Machine-learning estimates, not calculations

crystal	symmetry	case	theory	remark	result
wurtzite BeO	-	O-site Cl with an adjacent O vacancy, q = +1	estimated r2SCAN	-	migration enthalpy 5.08 eV
3C-SiC	-	substitutional Mg on the C site as a nearest neighbour of the Cl_C substitutional defect	ML-HSE06	shallow levels aren't counted	location of ε(+1/0) above the valence band edge 2.13 eV
SiGe, ordered as zinc blende (the real alloy is random)	-	complex of Sn on the Ge site and a V_Si vacancy	ML-HSE06	-	pair binding energy for a Fermi level at the valence band's top 0.72 eV
cubic Sc2O3	-	Nb on Sc's site next to interstitial Mn	estimated HSE06	-	binding energy of the pair in charge state +1 0.74 eV
hexagonal BN	-	complex of one Sn atom in place of a host B atom and an interstitial C atom at nearest-neighbour separation	estimated HSE06	-	binding energy (positive if they attract) (between neutral defects) 2.08 eV
2H-AlN	-	Ca in place of one Al atom paired with a W_Al substitution	ML-HSE06	shallow levels aren't counted	ε(+1/0) − E_V 3 eV
cubic Y2O3	-	nearest-neighbour configuration of Sb at a site normally held by Y and the O_i defect	estimated HSE06	shallow levels aren't counted	thermodynamic +2/0 level above the valence band 1.46 eV
θ-Al2O3	C2/m	Ta on Al's site next to interstitial vanadium (V, which isn't a vacancy)	estimated HSE06	-	Eb (> 0 is attractive) for Ta_Al[0] + vanadium_i[+] ⇌ (Ta_Al-vanadium_i)[+] 1.15 eV
hafnon, HfSiO4	-	In on Si's site next to Zr on Si's site	ML-predicted HSE06	-	pair binding energy at total charge -2 -0.26 eV
zinc-blende InP	F-43m	Fe_In-O_P complex	estimated HSE06	-	binding energy with pair and constituents neutral 1.25 eV
polar orthorhombic HfO2	-	Lu replacing a Hf atom paired with a Mn atom at an interstitial site	surrogate HSE06	-	complex binding energy for total charge -4 -0.12 eV
bulk 2H-MoS2	-	one Ag atom in place of a host Mo atom adjacent to substitutional N on the S site	ML-predicted HSE06	shallow levels aren't counted	-1/-2 level, VBM-referenced 0.85 eV
rutile SnO2	-	Br_O-Zn_Sn complex	surrogate HSE06	-	binding energy (positive if they attract) (between neutral defects) 3.74 eV
monoclinic ZrO2	P21/c	As on the Zr sublattice next to the S_O substitutional defect	ML-HSE06	-	energy released by the reaction As_Zr(+1) + S_O(0) → As_Zr–S_O(+1) 1.41 eV
GaN	P63mc	substitutional Zn on the Ga sublattice diffusing with a Ga vacancy, q = -3, wurtzite	surrogate r2SCAN	-	diffusion barrier 2.15 eV
Ge	Fd-3m	C in interstitial configuration carrying total charge +2, diamond-cubic	ML-HSE06	-	migration enthalpy 0.78 eV
wurtzite ZnO	-	antimony replacing a zinc atom paired with silicon replacing a zinc atom	ML-HSE06	-	neutral binding energy -0.1 eV
zinc-blende CdTe	-	Cl on Te's site next to interstitial Cu	ML-predicted HSE06	-	Fermi-level-dependent binding energy at mid-gap -0.19 eV
fluorite CeO2	-	complex of F in place of one O atom and Si in place of one Ce atom	ML-estimated HSE06	-	binding energy (positive if they attract) (F_O(+1) + Si_Ce(+1) → F_O–Si_Ce(+2)) 0.22 eV
Cu	Fm-3m	vacancy-assisted Zn on Cu sites (with V_Cu), fcc	surrogate r2SCAN	-	long-range migration barrier 0.82 eV
2H-WSe2	-	Se interstitial as a nearest neighbour of the Ga_W substitutional defect	ML-HSE06	-	charge-conserving binding energy for Ga_W(0) + Se_i(0) → Ga_W–Se_i(0) 0.36 eV
rutile GeO2	-	Ta on Ge's site next to interstitial H	ML-HSE06	shallow levels aren't counted	thermodynamic +2/0 level above the valence band 3.56 eV
zinc-blende GaAs	F-43m	interstitial N and a single Nb atom replacing Ga side by side	estimated HSE06	-	binding energy at E_F = mid-gap 1.14 eV
MgO	Fm-3m	In on Mg's site next to interstitial vanadium (V, which isn't a vacancy)	surrogate HSE06	-	pairing energy (In_{Mg}⁰ + vanadium_{i}⁰ + e⁻ ⇌ (In_{Mg}-vanadium_{i})¹⁻, energy cost of separating the pair) 1.23 eV
diamond cubic Si	-	complex of Al in place of one Si atom and Bi in place of one Si atom	surrogate HSE06	-	binding energy (positive if they attract) (Fermi level at mid-gap) 0.67 eV
LiTaO3	-	interstitially diffusing As with charge -1, rhombohedral	ML-predicted r2SCAN	-	long-range migration barrier 0.69 eV
crystalline InGaZnO4, with Ga and Zn ordered in rows	-	single I atom replacing O and substitutional Si on the Ga site side by side	ML-estimated HSE06	-	binding energy (positive if they attract) (I_O(+1) + Si_Ga(+1) → I_O–Si_Ga(+2)) -0.57 eV
Hf0.5Zr0.5O2 in hafnia's polar orthorhombic form, with Hf and Zr in alternate (001) planes	-	substitutional Ca on the Hf site immediately neighbouring Ge substituting for Zr	ML-HSE06	shallow levels aren't counted	transition level above valence band (-2/-4) 4.5 eV
zinc-blende ZnTe	-	Zr_i in the +2 charge state	ML-predicted r2SCAN	-	migration energy 1.5 eV
α-quartz SiO2	-	Re on Si's site next to interstitial H	ML-HSE06	shallow levels aren't counted	ε(+3/+2) above the valence band maximum 1.01 eV
c-BAs	-	nearest-neighbor pair of tungsten at a boron site and gallium on the boron site	ML-estimated HSE06	-	binding energy at E_F = mid-gap 0.1 eV
bixbyite In2O3	Ia-3	nearest-neighbor pair of a vacancy on the In site and a Sc atom occupying an In site	estimated HSE06	-	energy lowering upon pairing, Sc_In(0) + v_In(+2) → Sc_In–v_In(+2) 0.42 eV